Estimated by a model fitted to DFT

crystal & space group & case & functional & result \\
\hline
monoclinic HfO2 & - & As_O-F_O complex & surrogate HSE06 & binding energy for E_F pinned at the host's own trapped hole's level -1.29 eV \\
zinc-blende InP & F-43m & B substituting for In directly beside the Sr_In substitutional defect & estimated HSE06 & energy gain upon B_In(0) + Sr_In(+1) → B_In–Sr_In(+1) 0.51 eV \\
diamond cubic Si & - & F_i-Fe_i pair & surrogate HSE06 & binding energy with the Fermi level at the conduction band's bottom 0.59 eV \\
tungstenite (WS2) & P63/mmc & Y replacing a W atom beside Ti on the W site & ML-HSE06 & pair binding energy at total charge -1 0.44 eV \\
α-quartz SiO2 & P3221 & N substituting for O as a nearest neighbour of an extra Cu atom between lattice sites & ML-predicted HSE06 & neutral complex dissociation energy 4.74 eV \\
InGaZnO4 & P2/m & complex of a Cd atom occupying an In site and a Nb atom occupying a Zn site, an ordered alloy & surrogate HSE06 & binding energy associated with Cd_In(-1) + Nb_Zn(+2) → Cd_In–Nb_Zn(+1) 0.72 eV \\
SiGe, ordered as zinc blende (the real alloy is random) & - & Lu on Ge's site next to P on Si's site & surrogate HSE06 & binding energy (attraction positive) for Lu_Ge(-1) + P_Si(+1) → Lu_Ge–P_Si(0) 0.89 eV \\
wurtzite GaN & - & nearest-neighbor pair of Mn at a Ga site and an I atom occupying a N site & ML-estimated HSE06 & reaction energy gain for I_N(+2) + Mn_Ga(0) → I_N–Mn_Ga(+2) 0.89 eV \\
HfZrO4 & Pc & C replacing an O atom next to Mn replacing a Zr atom, an ordered alloy & ML-predicted HSE06 & binding energy (positive if they attract) (C_O(+6) + Mn_Zr(+1) → C_O–Mn_Zr(+7)) 0.33 eV \\
In0.5Ga0.5As, with In and Ga in alternate (001) planes (the real alloy is mostly random) & - & complex of C in place of one As atom and substitutional Se on the As sublattice & ML-predicted HSE06 & E_B (neutral) 0.92 eV \\
4H-SiC & - & Pd occupying one Si site next to B occupying one Si site & ML-estimated HSE06 & energy gain upon B_Si(-1) + Pd_Si(0) → B_Si–Pd_Si(-1) 0.23 eV \\
monoclinic ZrO2 & P21/c & Sr occupying one Zr site directly beside a single O interstitial & ML-predicted HSE06 & binding energy associated with Sr_Zr(-2) + O_i(-2) → Sr_Zr–O_i(-4) -0.13 eV \\
alpha-Ge & - & first-neighbour pair formed by substitutional C on the Ge site and a single Te atom replacing Ge & surrogate HSE06 & binding energy associated with C_Ge(0) + Te_Ge(+2) + e⁻ → C_Ge–Te_Ge(+1) 0.17 eV \\
A-type La2O3 & - & Mg on La's site next to Y on La's site & ML-estimated HSE06 & binding energy, neutral complex from neutral partners 0.14 eV \\
β-Ga2O3 & - & nearest-neighbour pair of one Fe atom in place of a host Ga atom and an interstitial Cl atom & estimated HSE06 & E_B (neutral) 0.41 eV \\
C & Fd-3m & complex of a missing C atom and a Mn_i interstitial & ML-predicted HSE06 & binding energy of the pair in charge state +1 7.24 eV \\